Estimated by a model fitted to DFT

We ran estimated r2SCAN+rVV10 on Pnma BaCl2(001) on R-3m RbYS2(10-14) and found that its ideal work of separation (W_sep) is 0.46 J/m^2.
When a Pm-3m ScPt3(100)/Fm-3m SrO(100) junction is calculated with estimated r2SCAN+rVV10 (remark: this method failed a lab check: work of separation), the ideal work of separation (W_sep) is 1.05 J/m^2.
When a Fm-3m Ir(110)/R-3m TlBiTe2(10-14) junction is calculated with estimated r2SCAN+rVV10 (remark: this method failed a lab check: work of separation), the ideal work of separation (W_sep) is 2.64 J/m^2.
When a C2/m Nb2Se(001)/I4/mcm Nb5Si3(110) junction is calculated with estimated r2SCAN+rVV10, the ideal work of separation (W_sep) is 2.69 J/m^2.